Surrogate-model predictions for real and hypothetical materials (not calculations):

When Ba2HfOsO6 (space group Fm-3m, cubic) is calculated with an ML model of an optimally tuned hybrid with spin-orbit coupling, the predicted band gap Eg is 1.51 eV. When Ba4AlSe4 (space group P42/nmc, tetragonal) is calculated with ML-hybrid DFT (HSE06), the predicted band gap Eg is 0.00 eV. We ran ML-hybrid DFT (HSE06) on Ca3In4Sn3Te12 (space group P-1, triclinic) and found that its predicted band gap Eg is 0.85 eV. We ran ML-hybrid DFT (HSE06) on Ag5ScF8 (space group C2, monoclinic) and found that its predicted band gap Eg is 2.64 eV. We ran ML-GW (G0W0@r2SCAN) on Sr2Ca2MnCdO6 (space group Immm, orthorhombic) and found that its predicted band gap Eg is 2.56 eV. We ran ML-hybrid DFT (HSE06) on C12H34Cl2N2O2 (space group P-1) and found that its predicted band gap Eg is 7.13 eV. When Ra2PbCeO6 (space group R-3, rhombohedral) is calculated with ML-hybrid DFT (HSE06), the predicted band gap Eg is 3.58 eV. We ran ML-hybrid DFT (HSE06) on RaMn3HgTe5 (space group P21, monoclinic) and found that its predicted band gap Eg is 1.91 eV. We ran ML-hybrid DFT (HSE06) on Ag2MnGeS4 (space group Pna21, orthorhombic) and found that its predicted band gap Eg is 2.39 eV. When Cd2Sb2Te4Se (space group P-3m1, trigonal) is calculated with ML-HSE06+D3, the predicted band gap Eg is 0.43 eV. When SbZrSe4 (space group P-1, triclinic) is calculated with ML-GW (G0W0@r2SCAN), the predicted band gap Eg is 1.11 eV. We ran ML-hybrid DFT (HSE06) on RbLu(SeO4)2 (space group P1, triclinic) and found that its predicted band gap Eg is 5.84 eV. When Al2HfN3 (space group P3m1, trigonal) is calculated with ML-hybrid DFT (HSE06), the predicted band gap Eg is 0.00 eV. When praseodymium oxyselenide (Pr2O2Se) (space group P-3m1, trigonal) is calculated with ML-DD-r2SCANH with spin-orbit coupling (remark: 4f levels left out), the predicted band gap Eg is 3.59 eV. We ran ML-hybrid DFT (HSE06) on KMn2Br8 (space group C2/m) and found that its predicted band gap Eg is 0.00 eV. When Ba3Sr9In4Br12 (space group C2, monoclinic) is calculated with ML-hybrid DFT (HSE06), the predicted band gap Eg is 0.47 eV. When lithium metavanadate (LiVO3) (space group R3c, rhombohedral) is calculated with ML-hybrid DFT (HSE06), the predicted band gap Eg is 3.81 eV. When Fe2HfRuP2 (space group Pmc21, orthorhombic) is calculated with ML-hybrid DFT (HSE06), the predicted band gap Eg is 0.00 eV. We ran ML-hybrid DFT (HSE06) on Er2MoO6 (space group P2/c, monoclinic) (remark: 4f levels left out) and found that its predicted band gap Eg is 3.79 eV. When Zr2TiN2 (space group C2/m, monoclinic) is calculated with ML-hybrid DFT (HSE06), the predicted band gap Eg is 0.00 eV. When CsCaMgAlS4 (space group P31, trigonal) is calculated with ML-DD-r2SCANH, the predicted band gap Eg is 5.30 eV. When In4C13O12S4 (space group P-1) is calculated with ML-hybrid DFT (HSE06), the predicted band gap Eg is 2.35 eV. We ran ML-hybrid DFT (HSE06) on Li3MoO4 (space group Pc, monoclinic) and found that its predicted band gap Eg is 1.76 eV. When Sr2BeO3 (space group Cmce, orthorhombic) is calculated with ML-DD-r2SCANH with spin-orbit coupling, the predicted band gap Eg is 6.96 eV. We ran ML-hybrid DFT (HSE06) on RbLiAl4Cd5S12 (space group P-1, triclinic) and found that its predicted band gap Eg is 3.40 eV. When MgCdZn2Te4 (space group I-4, tetragonal) is calculated with ML-hybrid DFT (HSE06), the predicted band gap Eg is 2.26 eV. When Y6WO12 (space group R-3, rhombohedral) is calculated with ML-hybrid DFT (HSE06), the predicted band gap Eg is 4.53 eV. When (SF6)7(SeF6) (space group Im-3m, cubic) is calculated with ML-hybrid DFT (HSE06), the predicted band gap Eg is 7.13 eV. When CsK2La2PrMn3Te9 (space group Cmcm, orthorhombic) is calculated with ML-hybrid DFT (HSE06) (remark: 4f levels left out), the predicted band gap Eg is 2.02 eV. When U2H2I3F (space group P3m1) is calculated with ML-hybrid DFT (HSE06), the predicted band gap Eg is 2.13 eV. We ran ML-hybrid DFT (HSE06) on Li2Ta4O11 (space group I-4, tetragonal) and found that its predicted band gap Eg is 4.92 eV. We ran ML-DD-r2SCANH with spin-orbit coupling on PtTiO4 (space group P2/m, monoclinic) and found that its predicted band gap Eg is 1.73 eV.